Rough figures, taken from calculations and perturbed at random.

For a system consisting of Si in place of Ga or In at the interface of In0.5Ga0.5P on GaAs(001) (1.56×10¹⁴ per cm²), the approximate HSE06 bulk-to-interface segregation energy ΔE_seg (In₀.₅Ga₀.₅P bulk reference) is about 0.14 eV.
Density functional theory with approximate HSE06 puts the (2+/+) charge transition level below the CBM for the Hf_Al-V_Al associate in rhombohedral lanthanum aluminum oxide (remark: the host may rearrange around Hf_Al–v_Al(+2); the host may rearrange around Hf_Al–v_Al(+1)) at about 4.98 eV.
Method: approximate HSE06; property: metastable (2-/3-) charge transition level below the CBM; structure: the S_O-V_Hf associate in baddeleyite-type hafnium dioxide (remark: S_O–v_Hf can rearrange into a lower defect); value: 1.46 eV.
If you need the barrier height Φ_Bp for MgRh on β-Ga2O3(010) (remark: this method failed its lab check), approximate r²SCAN with HSE06 band edges gives 4.2 eV.
The approximate r²SCAN+rVV10 result for the unrelaxed work of separation W_sep of Zn(101̄0)/monolayer α-In₂Se₃ (tetrahedral In down) is about 0.34 J m-2.
Applied to the crystalline WZrC₂–a-ZrO₂ interface (remark: a learned potential made the glass), approximate r2SCAN gives the unrelaxed work of separation as 1.88 J m-2.
If you need the complex binding energy (energy cost of separating the pair) for E_F at the CBM for the C_N-Hf_Al associate in wurtzite aluminum nitride, approximate HSE06 gives -0.13 eV.
As for vacancy-mediated N diffusion on the S sublattice in bulk 2H-tungsten disulphide (-1 charge state), the highest saddle-point energy for solute jumps with approximate HSE06 comes out at about 3.4 eV.
The acceptor ionization energy (0/-) for the Cl_O-Cl_O associate in alpha-aluminium oxide (R3̄c) (remark: at or just beyond a band edge in HSE06), according to approximate r2SCAN, is about 6.68 eV.
The approximate r2SCAN number for the lowest energy found relative to the nearest-neighbour configuration for defects 3.55 Å apart in charge state +2 of the F_O-Ta_Hf associate in ordered Hf₀.₅Zr₀.₅O₂ (Pc, an ordered alloy) is about -0.11 eV.
When the Y_Hf-V_O associate in ordered Hf₀.₅Zr₀.₅O₂ (Pc, an ordered alloy) is treated with approximate r2SCAN, the (-/3-) charge transition level above the VBM is 4.36 eV.
